Compound; Symmetry; Theory; Formation enthalpy [eV atom⁻¹]
C3O; P4_2/mnm, tetragonal; ML-r²SCAN; -0.08